ScTi$_4$Al$_8$ intermetallic (I4/mmm, #139)
functional: ML-DFT (PBEsol)
phonon-limited resistivity at 300 K: 35 μΩ cm

Nb8IrNi4 (P21/c)
functional: ML-DFT (r2SCAN)
phonon-limited resistivity at 300 K: 99 μΩ cm

MgMoB2 (Amm2, orthorhombic)
functional: ML-DFT (PBEsol)
phonon-limited resistivity at 300 K: 21 μΩ cm

lanthanum rhodium phosphide LaRh$_5$P$_2$ (Immm, #71)
functional: ML-DFT (r2SCAN)
phonon-limited resistivity at 300 K: 31 μΩ cm